Surrogate-model predictions

{"formula": "bixbyite indium oxide", "case": "substitutional barium impurity at the indium site neighboring interstitial beryllium (Ba_In–Be_i)", "xc": "surrogate hybrid DFT (HSE06)", "binding energy (positive if they attract) (Ba_In(0) + Be_i(+2) → Ba_In–Be_i(+2)) [eV]": 0.5}
{"formula": "4H-silicon carbide", "case": "substitutional bismuth impurity at the silicon site neighboring a native carbon interstitial (Bi_Si–C_i)", "xc": "ML-estimated hybrid DFT (HSE06)", "binding energy (positive if they attract) (Bi_Si(-1) + C_i(-1) → Bi_Si–C_i(-2)) [eV]": 0.7}
{"formula": "gallium arsenide", "case": "arsenic-on-gallium antisite neighboring a substitutional molybdenum impurity at the gallium site (As_Ga–Mo_Ga)", "xc": "surrogate hybrid DFT (HSE06)", "binding energy (positive if they attract) (As_Ga(0) + Mo_Ga(0) → As_Ga–Mo_Ga(0)) [eV]": 0.34}
{"formula": "zinc-blende SiGe", "case": "substitutional sulfur impurity at the germanium site neighboring interstitial fluorine (S_Ge–F_i), an ordered alloy", "xc": "ML-hybrid DFT (HSE06)", "binding energy (positive if they attract) (S_Ge(+2) + F_i(-1) → S_Ge–F_i(+1)) [eV]": 1.23}